Estimates, from a fitted model

For each compound: ML-estimated bulk modulus [GPa]; ML-estimated heat conductivity [W/(cm K)]; ML-estimated formation energy [eV/atom]
FeKSi2O6, 70, 0.0436, -2.66
Ir3TmGe, 216, 0.070, -0.70
SrGeS3, 38.0, 0.0120, -1.31
CaLa4TiC3O15, 105, 0.0172, -3.00
Mn2.9Ga1.1, 94, 0.094, -0.18
AlNiCuO4 (space group C2/c), 180, 0.057, -1.88
AlS, 31.9, 0.116, -1.22
Er3Hg2B3Se11, 50, 0.0089, -0.94
Mn4NiEuSb4 (space group P4/mmm), 45.4, 0.052, -0.43
In2SmIO4, 87, 0.0251, -2.29
Na2Dy3P3Ru6C5, 132, 0.119, -0.46
Bi2Sr2Yb, 36.2, 0.0122, -1.04
Ce3Si2, 52, 0.0142, -0.74
Ti3Si0.5Sn0.5C2, 169, 0.302, -0.87
ScN2, 188, 0.233, -1.16
Sr4S3O4, 59, 0.0212, -2.35